amorphous Hf19.2Si13.2La5.3O41.8N20.6 / ML-r2SCAN+rVV10 (remark: a learned potential made the glass) / ΔE_f -2.79 eV atom⁻¹
amorphous SiB0.804C0.37 (2.492 g/cc) / ML-r2SCAN+rVV10 (remark: a learned potential made the glass) / ΔE_f 0.30 eV atom⁻¹
amorphous Ti14.8Al11.3Te9.2O64.8 / ML-r2SCAN+rVV10 (remark: a learned potential made the glass) / ΔE_f -2.67 eV atom⁻¹
amorphous SiN1.174 (2.384 g/cc) / ML-r2SCAN+rVV10 (remark: a learned potential made the glass) / ΔE_f -0.88 eV atom⁻¹
amorphous InSiAs (atomic ratio In:Si:As = 13:52:35) / ML-r2SCAN+rVV10 (remark: a learned potential made the glass) / ΔE_f -0.01 eV atom⁻¹
CoTaB glass (atomic ratio Co:Ta:B = 68:9:23) / ML-r2SCAN meta-GGA (remark: a learned potential made the glass) / ΔE_f -0.03 eV atom⁻¹
amorphous Hf60Si40 at 2.282 g/cm³ / ML-r2SCAN+rVV10 (remark: a learned potential made the glass) / ΔE_f -0.46 eV atom⁻¹
FeCuSiB glass (atomic ratio Fe:Cu:Si:B = 59:16:9:16) / ML-r2SCAN meta-GGA (remark: a learned potential made the glass) / ΔE_f 0.03 eV atom⁻¹
glassy GaZnOx (Ga:Zn = 61:39) / ML-r2SCAN+rVV10 (remark: a learned potential made the glass) / ΔE_f -1.85 eV atom⁻¹
amorphous Ti27Te6.3O66.7 / ML-r2SCAN+rVV10 (remark: a learned potential made the glass) / ΔE_f -2.86 eV atom⁻¹
amorphous BaSbS (atomic ratio Ba:Sb:S = 3:11:86) / ML-r2SCAN+rVV10 (remark: a learned potential made the glass) / ΔE_f -0.04 eV atom⁻¹
amorphous Hf20.6Si5.9Nb3.9Zr2.3O67.3 / ML-r2SCAN+rVV10 (remark: a learned potential made the glass) / ΔE_f -3.45 eV atom⁻¹
amorphous B67Fe17Zr16 oxide / ML-r2SCAN+rVV10 (remark: a learned potential made the glass) / ΔE_f -2.68 eV atom⁻¹
amorphous AgSbPTe (atomic ratio Ag:Sb:P:Te = 41:3:9:47) / ML-r2SCAN+rVV10 (remark: a learned potential made the glass) / ΔE_f 0.05 eV atom⁻¹
amorphous WB (atomic ratio W:B = 52:48) / ML-r2SCAN meta-GGA (remark: a learned potential made the glass) / ΔE_f 0.01 eV atom⁻¹
amorphous Sb40Ge28Se27Te5 / ML-r2SCAN+rVV10 (remark: a learned potential made the glass) / ΔE_f 0.00 eV atom⁻¹
amorphous BC:H (4 at.% B, 86 at.% C and 10 at.% H, 2.886 g/cc) / ML-r2SCAN+rVV10 (remark: a learned potential made the glass) / ΔE_f 0.54 eV atom⁻¹
amorphous Mg37.1La7.5Ti2.3O53.1 / ML-r2SCAN+rVV10 (remark: a learned potential made the glass) / ΔE_f -3.04 eV atom⁻¹
amorphous Fe57P18B25 / ML-r2SCAN meta-GGA (remark: a learned potential made the glass) / ΔE_f -0.07 eV atom⁻¹
amorphous C:H (39 at.% C and 61 at.% H, 2.166 g/cc) / ML-r2SCAN+rVV10 (remark: a learned potential made the glass) / ΔE_f 0.03 eV atom⁻¹
amorphous Ge27Te37Se36 / ML-r2SCAN+rVV10 (remark: a learned potential made the glass) / ΔE_f -0.06 eV atom⁻¹
amorphous BCN (atomic ratio B:C:N = 66:25:9, 2.372 g/cc) / ML-r2SCAN+rVV10 (remark: a learned potential made the glass) / ΔE_f 0.10 eV atom⁻¹
amorphous Al15.4Hf15.1Si5.4O64.1 / ML-r2SCAN+rVV10 (remark: a learned potential made the glass) / ΔE_f -3.39 eV atom⁻¹
amorphous SbTeS (atomic ratio Sb:Te:S = 3:77:20) / ML-r2SCAN+rVV10 (remark: a learned potential made the glass) / ΔE_f 0.11 eV atom⁻¹